Surrogate-model predictions

Task: estimate the ML-estimated r2SCAN+rVV10 result for Fm-3m Th(111) on P213 CoSi(111).
Answer: W_sep 4.25 J m⁻²

Task: estimate the ML-estimated r2SCAN+rVV10 result for the Pt(111)–rock salt-structured VC(001) interface (remark: this method has passed no lab check, and failed one on pairs that react).
Answer: W_sep 3.09 J m⁻²

Q: What does ML-estimated r2SCAN+rVV10 give for the F4̄3m GaP(110)/Pnma CaTiO₃(001) interface?
A: The W_sep is 1.2 J m⁻².

Task: estimate the ML-estimated r2SCAN+rVV10 result for the P4₂/mnm MgSb₂O₆(100)/I4/mmm Ca₄P₂O(001) interface.
Answer: W_sep 1.38 J m⁻²

Q: What does ML-estimated r2SCAN+rVV10 give for the Pm3̄n Nb₃Ge(111)/P6₃/m Ti₃Se₄(101̄0) interface?
A: The W_sep is 2.11 J m⁻².

Task: estimate the ML-estimated r2SCAN+rVV10 result for R-3c Cr2O3(10-11) on Fm-3m TbN(100).
Answer: W_sep 2.06 J m⁻²

Q: What does ML-estimated r2SCAN+rVV10 give for the I4̄2m Cu₂WS₄(001)/Fm3̄m K₂SiF₆(110) interface?
A: The W_sep is 0.17 J m⁻².

Task: estimate the ML-estimated r2SCAN+rVV10 result for C2/c NdB3O6(10-1) on Pnma SrZrO3(010).
Answer: W_sep 1.32 J m⁻²

Q: What does ML-estimated r2SCAN+rVV10 give for the Pm3̄n W(110)/Pnma BaI₂(101) interface (remark: this method failed a lab check: work of separation)?
A: The W_sep is 1.07 J m⁻².

Task: estimate the ML-estimated r2SCAN+rVV10 result for the P6₃/mmc Nb₄AlC₃(0001)/Cccm SrGa₂Te₄(010) interface (remark: this method failed a lab check: work of separation).
Answer: W_sep 1.41 J m⁻²

Q: What does ML-estimated r2SCAN+rVV10 give for P6/mmm ScB2(10-11) on Imm2 Cu2SnTe3(010)?
A: The W_sep is 1.55 J m⁻².

Q: What does ML-estimated r2SCAN+rVV10 give for the Im3̄m Nb(110)/R3̄m CaGa₂As₂(112̄0) interface (remark: this method failed a lab check: work of separation)?
A: The W_sep is 2.5 J m⁻².

Q: What does ML-estimated r2SCAN+rVV10 give for the I4₁/a BaMoO₄(101)/R3̄m KYS₂(0001) interface?
A: The W_sep is 0.9 J m⁻².

Q: What does ML-estimated r2SCAN+rVV10 give for the P6̄2m Pd₂Si(101̄0)/P4₁2₁2 Ti₅Si₄(101) interface?
A: The W_sep is 3.74 J m⁻².

Q: What does ML-estimated r2SCAN+rVV10 give for I4/mmm WSi2(001) on Pmn21 Cu2CdSiS4(110) (remark: this method failed a lab check: work of separation)?
A: The W_sep is 1.16 J m⁻².

Task: estimate the ML-estimated r2SCAN+rVV10 result for the Fd3̄m LaMg₂(100)/R3̄c Ti₂O₃(0001) interface.
Answer: W_sep 2 J m⁻²

Q: What does ML-estimated r2SCAN+rVV10 give for the Fd3̄m Si(110)/Immm LiC(011) interface?
A: The W_sep is 0.93 J m⁻².

Q: What does ML-estimated r2SCAN+rVV10 give for the P2₁2₁2 Pd₇Se₄(010)/P4₂/n Nb₃Si(100) interface?
A: The W_sep is 4.05 J m⁻².

Task: estimate the ML-estimated r2SCAN+rVV10 result for the Im3̄m Na(100)/P6₃/mmc Sr(101̄1) interface.
Answer: W_sep 0.58 J m⁻²

Q: What does ML-estimated r2SCAN+rVV10 give for P-31c Ti3O(0001) on I41/amd Sn(101)?
A: The W_sep is 3.02 J m⁻².

Task: estimate the ML-estimated r2SCAN+rVV10 result for the F4̄3m NiMnSb(100)/Cmcm VB(111) interface.
Answer: W_sep 3.7 J m⁻²

Q: What does ML-estimated r2SCAN+rVV10 give for the I4/mmm ZrH₂(101)/Cmc2₁ Bi₂SiO₅(100) interface (remark: this method failed a lab check: work of separation)?
A: The W_sep is 2.5 J m⁻².

Q: What does ML-estimated r2SCAN+rVV10 give for the Fm3̄m K₂PtCl₆(100)/P4₁2₁2 SiO₂(001) interface?
A: The W_sep is 1.23 J m⁻².

Task: estimate the ML-estimated r2SCAN+rVV10 result for the Fm3̄m Pd(111)/I4/mmm ZrAl₃(001) interface.
Answer: W_sep 4.86 J m⁻²